Estimated by a model fitted to DFT

{"formula": "V3B4(001) (Immm)/magnesium cyanamide (11-20) (R-3m) stack", "xc": "surrogate r²SCAN+rVV10", "remark": "this method failed a lab check: work of separation", "work of separation (WoS) [J m⁻²]": 1.9}
{"formula": "copper zinc silicon sulfide (010) (Pmn2_1)/ThCu2P2(10-11) (P-3m1) stack", "xc": "surrogate r²SCAN+rVV10", "work of separation (WoS) [J m⁻²]": 0.7}